{"formula": "CaCl6RbRh", "sg": "P312, trigonal", "xc": "ML-DFT-HSE06", "estimated band gap [eV]": 3.65}
{"formula": "AsCaLi4Nd3S9", "sg": "P-1, triclinic", "xc": "ML-DFT-HSE06", "remark": "4f levels left out", "estimated band gap [eV]": 2.57}